Crystal & Method & Remark & n-type barrier height [eV] \\
\hline
monolayer BiOCl on Mg(0001) & ML-r²SCAN+rVV10 with HSE06 band edges & this method failed a lab check & -0.46 \\
1L BiOCl contacted by TaN(100) & ML-r²SCAN+rVV10 with HSE06 band edges & this method failed a lab check & -0.64 \\
monolayer PdSe2 on Ni(100) & ML-r²SCAN+rVV10 with HSE06 band edges & this method failed a lab check & 1.03 \\
1L α-In$_{2}$Se$_{3}$ (tetrahedral In down) contacted by Au(110) & ML-r²SCAN+rVV10 with HSE06 band edges & this method failed a lab check & 0.31 \\
monolayer SnO on Mo(110) & ML-r²SCAN+rVV10 with HSE06 band edges & this method failed a lab check & 1.77 \\
monolayer WSi2N4 on In(101) & ML-r²SCAN+rVV10 with HSE06 band edges & this method failed a lab check & 0.76 \\
1L SnSe$_{2}$ contacted by TiN(100) & ML-r²SCAN+rVV10 with HSE06 band edges & this method failed a lab check & 0.01 \\
monolayer WSi2N4 on NbS2 & ML-r²SCAN+rVV10 with HSE06 band edges & this method failed a lab check & 2.39 \\